Machine-learning estimates, not calculations

We ran ML-predicted r2SCAN+rVV10 on cubic ThRh₃(110)/hexagonal ScB₂(112̄0) and found that its interface separation energy is 5.07 J m⁻².

We ran ML-predicted r2SCAN+rVV10 on tetragonal Ti₅Si₄(100)/cubic Ta(100) and found that its interface separation energy is 4.21 J m⁻².

When Cmcm ZrTe5(010) on P-3m1 Co2AlSi2(0001) is calculated with ML-predicted r2SCAN+rVV10, the interface separation energy is 0.6 J m⁻².

When hexagonal YCu₅(101̄0)/orthorhombic Rb₂S₃(100) is calculated with ML-predicted r2SCAN+rVV10 (remark: this method failed a lab check: work of separation), the interface separation energy is 2.44 J m⁻².

When Pm-3m PrMg(110) on Pnma YScO3(001) is calculated with ML-predicted r2SCAN+rVV10 (remark: this method failed a lab check: work of separation), the interface separation energy is 1.78 J m⁻².

When hexagonal Re(0001)/orthorhombic ZnGeN₂(100) is calculated with ML-predicted r2SCAN+rVV10 (remark: this method failed a lab check: work of separation), the interface separation energy is 2.85 J m⁻².

When a film of Ce(111) on LaAlO₃(101̄0) is calculated with ML-predicted r2SCAN+rVV10 (remark: this method failed a lab check: a work of adhesion's change between two substrates), the work of interfacial separation per unit area is 1.95 J m⁻².

We ran ML-predicted r2SCAN+rVV10 on I4/mcm Ta2B(101) on R-3m Y2C(0001) and found that its interface separation energy is 2.68 J m⁻².

When I4/mcm Mo5Si3(110) on Fm-3m Ca(110) is calculated with ML-predicted r2SCAN+rVV10, the interface separation energy is 2.31 J m⁻².

When cubic Ag(100)/hexagonal CdSe(0001)A is calculated with ML-predicted r2SCAN+rVV10 (remark: this method failed a lab check: work of separation), the interface separation energy is 0.92 J m⁻².

We ran ML-predicted r2SCAN+rVV10 on P6/mmm YB2(10-10) on C2/m MgMoO4(110) (remark: this method failed a lab check: work of separation) and found that its interface separation energy is 2.14 J m⁻².

We ran ML-predicted r2SCAN+rVV10 on cubic Pt(111)/cubic FeNi₃(100) and found that its interface separation energy is 5.38 J m⁻².